{"formula": "interface of Mg0.5625Cd0.4375S with CdSe0.375S0.625 on InP(001)", "xc": "ML-HSE06+SOC", "remark": "this method failed a lab check", "Ec(CdS0.625Se0.375) - Ec(Cd0.4375Mg0.5625S) [eV]": -0.76}
{"formula": "interface of Al0.375In0.625P with Ge on InP(110)", "xc": "ML-HSE06+SOC", "remark": "this method failed a lab check", "Ec(Ge) - Ec(In0.625Al0.375P) [eV]": -0.66}
{"formula": "In0.5625Ga0.4375Sb/In0.75Ga0.25Sb on In0.75Ga0.25Sb(001)", "xc": "ML-HSE06+SOC", "remark": "this method failed a lab check", "Ec(In0.75Ga0.25Sb) - Ec(In0.5625Ga0.4375Sb) [eV]": 0.00}
{"formula": "In0.1875Al0.8125P/Al0.25Ga0.75As0.9375Sb0.0625 on GaAs(001)", "xc": "ML-HSE06+SOC", "remark": "this method failed a lab check", "Ec(Al0.25Ga0.75As0.9375Sb0.0625) - Ec(In0.1875Al0.8125P) [eV]": 0.32}
{"formula": "interface of GaAs with ZnSe0.8125S0.1875 on GaAs(001)", "xc": "ML-HSE06+SOC", "remark": "this method failed a lab check", "Ec(ZnS0.1875Se0.8125) - Ec(GaAs) [eV]": 0.12}
{"formula": "interface of GaSb0.6875As0.3125 with InAs0.5625P0.1875Sb0.25 on AlSb(110)", "xc": "ML-HSE06+SOC", "remark": "this method failed a lab check", "Ec(InAs0.5625P0.1875Sb0.25) - Ec(GaAs0.3125Sb0.6875) [eV]": -0.25}
{"formula": "interface of In0.6875Al0.1875Ga0.125As with Al0.875Ga0.125As0.875P0.125 on GaAs(001)", "xc": "ML-HSE06+SOC", "remark": "this method failed a lab check", "Ec(Al0.875Ga0.125As0.875P0.125) - Ec(In0.6875Al0.1875Ga0.125As) [eV]": 0.44}
{"formula": "interface of Ge0.25Si0.75 with Sn0.125Si0.875 on Si0.5Ge0.5(001)", "xc": "ML-HSE06+SOC", "remark": "this method failed a lab check", "Ec(Si0.875Sn0.125) - Ec(Si0.75Ge0.25) [eV]": 0.06}
{"formula": "In0.5Al0.5As/InAs0.5P0.5 on AlP(001)", "xc": "ML-HSE06+SOC", "remark": "this method failed a lab check", "Ec(InAs0.5P0.5) - Ec(In0.5Al0.5As) [eV]": -0.39}
{"formula": "Ge/Al0.75Ga0.25As on In0.96Ga0.04P(110)", "xc": "ML-HSE06+SOC", "remark": "this method failed a lab check", "Ec(Al0.75Ga0.25As) - Ec(Ge) [eV]": 0.67}
{"formula": "In0.125Al0.1875Ga0.6875As/In0.375Ga0.625P on AlAs0.625P0.375(110)", "xc": "ML-HSE06+SOC", "remark": "this method failed a lab check", "Ec(In0.375Ga0.625P) - Ec(In0.125Al0.1875Ga0.6875As) [eV]": 0.15}
{"formula": "interface of In0.375Al0.0625Ga0.5625As0.125Sb0.875 with Al0.75In0.25Sb on InP(001)", "xc": "ML-HSE06+SOC", "remark": "this method failed a lab check", "Ec(In0.25Al0.75Sb) - Ec(In0.375Al0.0625Ga0.5625As0.125Sb0.875) [eV]": 0.16}
{"formula": "In0.0625Al0.8125Ga0.125N/In0.0625Al0.375Ga0.5625N on GaN(0001)", "xc": "ML-HSE06+SOC", "remark": "this method failed a lab check", "Ec(In0.0625Al0.375Ga0.5625N) - Ec(In0.0625Al0.8125Ga0.125N) [eV]": -0.56}
{"formula": "interface of GaSb0.75As0.25 with InAs on InAs(110)", "xc": "ML-HSE06+SOC", "remark": "this method failed a lab check", "Ec(InAs) - Ec(GaAs0.25Sb0.75) [eV]": -0.55}
{"formula": "Si0.5Ge0.5/Si0.84375Ge0.15625 on Si0.75Ge0.25(001)", "xc": "ML-HSE06+SOC", "remark": "this method failed a lab check", "Ec(Si0.84375Ge0.15625) - Ec(Si0.5Ge0.5) [eV]": -0.21}
{"formula": "interface of AlP0.1875As0.8125 with AlP0.9375As0.0625 on GaAs(001)", "xc": "ML-HSE06+SOC", "remark": "this method failed a lab check", "Ec(AlAs0.0625P0.9375) - Ec(AlAs0.8125P0.1875) [eV]": -0.34}
{"formula": "interface of InP with Cd0.875Hg0.125S on InP(001)", "xc": "ML-HSE06+SOC", "remark": "this method failed a lab check", "Ec(Hg0.125Cd0.875S) - Ec(InP) [eV]": -0.32}
{"formula": "interface of Cd0.5625Zn0.4375Se with Ga0.75Al0.25Sb on InP0.75Sb0.25(001)", "xc": "ML-HSE06+SOC", "remark": "this method failed a lab check", "Ec(Al0.25Ga0.75Sb) - Ec(Zn0.4375Cd0.5625Se) [eV]": 0.77}
{"formula": "interface of Al0.5625Ga0.4375As0.6875P0.3125 with In0.125Al0.0625Ga0.8125As0.3125P0.6875 on AlP(001)", "xc": "ML-HSE06+SOC", "remark": "this method failed a lab check", "Ec(In0.125Al0.0625Ga0.8125As0.3125P0.6875) - Ec(Al0.5625Ga0.4375As0.6875P0.3125) [eV]": 0.24}
{"formula": "interface of InP0.5As0.5 with Mg0.5Hg0.5Se on InP(001)", "xc": "ML-HSE06+SOC", "remark": "this method failed a lab check", "Ec(Hg0.5Mg0.5Se) - Ec(InAs0.5P0.5) [eV]": -0.12}
{"formula": "Al0.9375Ga0.0625As0.9375Sb0.0625/AlAs on GaAs(001)", "xc": "ML-HSE06+SOC", "remark": "this method failed a lab check", "Ec(AlAs) - Ec(Al0.9375Ga0.0625As0.9375Sb0.0625) [eV]": -0.02}
{"formula": "interface of AlP with Zn0.4375Mg0.5625S0.5625Te0.4375 on GaAs(110)", "xc": "ML-HSE06+SOC", "remark": "this method failed a lab check", "Ec(Zn0.4375Mg0.5625S0.5625Te0.4375) - Ec(AlP) [eV]": 0.46}
{"formula": "interface of Mg0.1875Zn0.8125Te with In0.75Ga0.25As0.125P0.875 on InP(110)", "xc": "ML-HSE06+SOC", "remark": "this method failed a lab check", "Ec(In0.75Ga0.25As0.125P0.875) - Ec(Zn0.8125Mg0.1875Te) [eV]": -1.07}
{"formula": "interface of AlSb0.9375As0.0625 with Al0.125In0.875P on GaSb(001)", "xc": "ML-HSE06+SOC", "remark": "this method failed a lab check", "Ec(In0.875Al0.125P) - Ec(AlAs0.0625Sb0.9375) [eV]": -0.82}
{"formula": "interface of Mg0.375Zn0.625S with GaP0.4375As0.5625 on GaAs(001)", "xc": "ML-HSE06+SOC", "remark": "this method failed a lab check", "Ec(GaAs0.5625P0.4375) - Ec(Zn0.625Mg0.375S) [eV]": -0.03}
{"formula": "interface of Ga0.5In0.5P with Si on Si(001)", "xc": "ML-HSE06+SOC", "remark": "this method failed a lab check", "Ec(Si) - Ec(In0.5Ga0.5P) [eV]": -0.38}
{"formula": "interface of GaP0.1875As0.8125 with Al0.8125In0.1875As on AlP(001)", "xc": "ML-HSE06+SOC", "remark": "this method failed a lab check", "Ec(In0.1875Al0.8125As) - Ec(GaAs0.8125P0.1875) [eV]": -0.47}
{"formula": "interface of Zn0.5625Cd0.4375S0.6875Se0.3125 with Zn0.6875Cd0.3125S0.375Se0.625 on InAs(110)", "xc": "ML-HSE06+SOC", "remark": "this method failed a lab check", "Ec(Zn0.6875Cd0.3125S0.375Se0.625) - Ec(Zn0.5625Cd0.4375S0.6875Se0.3125) [eV]": 0.03}
{"formula": "interface of Ga0.4375In0.5625As with Ga0.125In0.875P on InP(110)", "xc": "ML-HSE06+SOC", "remark": "this method failed a lab check", "Ec(In0.875Ga0.125P) - Ec(In0.5625Ga0.4375As) [eV]": 0.28}
{"formula": "interface of In0.125Al0.0625Ga0.8125Sb with Al0.5In0.5Sb on CdTe(001)", "xc": "ML-HSE06+SOC", "remark": "this method failed a lab check", "Ec(In0.5Al0.5Sb) - Ec(In0.125Al0.0625Ga0.8125Sb) [eV]": 0.51}
{"formula": "interface of Al0.8125In0.1875As with Al0.4375In0.5625P on Al0.25Ga0.75As(110)", "xc": "ML-HSE06+SOC", "remark": "this method failed a lab check", "Ec(In0.5625Al0.4375P) - Ec(In0.1875Al0.8125As) [eV]": 0.02}
{"formula": "In0.5625Al0.1875Ga0.25As0.9375P0.0625/In0.25Al0.75As0.5Sb0.5 on InP0.75Sb0.25(110)", "xc": "ML-HSE06+SOC", "remark": "this method failed a lab check", "Ec(In0.25Al0.75As0.5Sb0.5) - Ec(In0.5625Al0.1875Ga0.25As0.9375P0.0625) [eV]": 1.02}